Approximate values: calculated results with some random noise added.

Turning to a vacancy on the Ga sublattice neighboring a substitutional Fe impurity at the Ga site in wurtzite GaN (P63mc, #186), the approximate HSE transition level above valence band (-2/-3) amounts to 2.31 eV.
For a Σ27(115) grain boundary in Ir, second form, with H for its tight atom, the segregation energy per defect at the approximate r²SCAN (Ansatz, on a learned potential's structure, mesh ang: 24) level of theory is -0.29 eV.
The approximate HSE06 + spin-orbit coupling number for the electron barrier from the first layer into the second of the InxAl1−xSb (x = 0.5)/In0.9375Ga0.0625As0.375Sb0.625 heterojunction, (001) orientation, at the in-plane lattice constant of In0.625Ga0.375Sb (remark: a layer has next to no gap) is -1.1 eV.
Approximate HSE | a substitutional N impurity at the O site neighboring a substitutional Hf impurity at the Ga site in monoclinic Ga2O3 | binding energy (positive if they attract) (between neutral defects) | about 1.78 eV
For the binding energy (positive if they attract) (Fermi level at the conduction band's bottom) of a substitutional O impurity at the P site neighboring a substitutional Cd impurity at the In site in ZB InP, approximate HSE yields 1.0 eV.
For a substitutional Zr impurity at the Hf site neighboring a substitutional S impurity at the O site in monoclinic HfO2 (P21/c, #14), the metastable transition level above valence band (+5/+4) expected from approximate HSE is 0.00 eV.
For P for Si in the film (site 13, with 6 Ti and 1 Si as neighbours) at a contact of amorphous Ti0.50Si0.50 on Si, sample 8, the shift of the electron barrier at the approximate HSE06 + spin-orbit coupling level of theory is about -0.1 eV.
